# Surrogate-model predictions for real and hypothetical materials

Cr$_5$TaZn$_4$ (110) [P4/m] by ML-r²SCAN -> work function 4.24 eV
FeNiPt2 [P4/mmm], (100) surface by ML-r²SCAN -> work function 4.64 eV
RhAuSb$_4$ (012) [P2$_1$/c] by ML-r²SCAN -> work function 4.63 eV
NiSCl (001) [Pmmn] by ML-r2SCAN+rVV10 -> work function 6.01 eV
Ag2Zn3Ga [P-1], (010) surface by ML-r2SCAN+rVV10 -> work function 4.50 eV
Heusler Ru$_2$FeSn (111) by ML-r²SCAN -> work function 4.29 eV
DyNb2Ga4 [I4/mmm], (103) surface by ML-r²SCAN -> work function 3.82 eV
Zr$_9$K$_4$O$_2$ (01-12) [P-3m1] by ML-r²SCAN -> work function 2.50 eV